tetragonal S4TaAl (P4/mmm) by ML-r2SCAN → plasma frequency along the direction where it is lowest 0.58 eV
tetragonal Te5Zn4In (P4/mmm) by ML-r2SCAN → plasma frequency along the direction where it is lowest 1.47 eV
VPd5Sn (P4/mmm) by ML-r2SCAN → plasma frequency along the direction where it is lowest 2.49 eV
MgHfRu2 (P4/mmm) by ML-r2SCAN → plasma frequency along the direction where it is lowest 5.48 eV
monoclinic La8Sb3P3 (C2) by ML-r2SCAN+rVV10 → plasma frequency along the direction where it is lowest 1.57 eV
monoclinic SiIrS4 (C2/m) by ML-r2SCAN+rVV10 → plasma frequency along the direction where it is lowest 1.63 eV
orthorhombic Rh6Ir2Al (Immm) by ML-r2SCAN → plasma frequency along the direction where it is lowest 3.64 eV
tetragonal HfTi5Zn4 (P4/mmm) by ML-r2SCAN → plasma frequency along the direction where it is lowest 1.06 eV
monoclinic Ba2Pt6ZnGa (C2/m) by ML-r2SCAN → plasma frequency along the direction where it is lowest 2.22 eV
La3PtSi2 (Cmmm) by ML-r2SCAN → plasma frequency along the direction where it is lowest 1.82 eV
trigonal Ti2TaC2 (P-3m1) by ML-r2SCAN → plasma frequency along the direction where it is lowest 3.52 eV
tetragonal ZnNi3 (I4/mmm) by ML-r2SCAN → plasma frequency along the direction where it is lowest 5.01 eV
LaCa2Al2 (I4/mmm) by ML-r2SCAN → plasma frequency along the direction where it is lowest 2.17 eV
tetragonal TaInS (P4/nmm) by ML-r2SCAN+rVV10 → plasma frequency along the direction where it is lowest 1.65 eV
hexagonal W2Pd3Ru3 (P6_3/mmc) by ML-r2SCAN → plasma frequency along the direction where it is lowest 3.18 eV
hexagonal CuGaAl4 (P6_322) by ML-r2SCAN → plasma frequency along the direction where it is lowest 7.28 eV
monoclinic NiPdAg (C2/m) by ML-r2SCAN → plasma frequency along the direction where it is lowest 4.87 eV
trigonal Nb4MnPt5 (P3m1) by ML-r2SCAN → plasma frequency along the direction where it is lowest 2.51 eV
trigonal TaWNi14 (P-3) by ML-r2SCAN → plasma frequency along the direction where it is lowest 1.96 eV
triclinic Ca13Ag2 (P-1) by ML-r2SCAN → plasma frequency along the direction where it is lowest 2.87 eV
HfPd9Zn2 (P4/mmm) by ML-r2SCAN → plasma frequency along the direction where it is lowest 3.29 eV
Ni8GeBMoPt6 (Pmmn) by ML-r2SCAN → plasma frequency along the direction where it is lowest 2.40 eV
hexagonal Ca5CuMg3 (P6_3/mcm) by ML-r2SCAN → plasma frequency along the direction where it is lowest 3.27 eV
tetragonal MgCo2N2 (I4/mcm) by ML-r2SCAN → plasma frequency along the direction where it is lowest 1.11 eV
tetragonal PdAg3Sn4 (P4/mmm) by ML-r2SCAN → plasma frequency along the direction where it is lowest 6.26 eV
rhombohedral CaAgAu4Ga2 (R-3m) by ML-r2SCAN → plasma frequency along the direction where it is lowest 4.29 eV
RhPdGe (P-3m1) by ML-r2SCAN → plasma frequency along the direction where it is lowest 4.17 eV
orthorhombic Si2Ni2In (Cmmm) by ML-r2SCAN → plasma frequency along the direction where it is lowest 4.65 eV
Zr3Al2Si (Pnma) by ML-r2SCAN → plasma frequency along the direction where it is lowest 1.90 eV
Ba2NiAs2 (C2/m) by ML-r2SCAN → plasma frequency along the direction where it is lowest 0.76 eV
orthorhombic Y2ZrFeCu2Al3 (Amm2) by ML-r2SCAN → plasma frequency along the direction where it is lowest 1.75 eV
hexagonal Ca4Mg2PdRu2 (P-62m) by ML-r2SCAN+rVV10 → plasma frequency along the direction where it is lowest 2.31 eV